Within ML-DFT (r2SCAN), Ga2AuAl in I4/mmm is found to have an estimated band gap with spin-orbit coupling of 0.00 eV.

Au6As5 in R-3c was studied in ML-hybrid DFT (HSE06), where its estimated band gap with spin-orbit coupling equals 0.01 eV.

Within ML-DFT (r2SCAN), NpPuO6C2 in C2/m is found to have an estimated band gap with spin-orbit coupling of 0.62 eV.

Within ML-hybrid DFT (HSE06), BaCaZnF6 in P-31c is found to have an estimated band gap with spin-orbit coupling of 7.66 eV.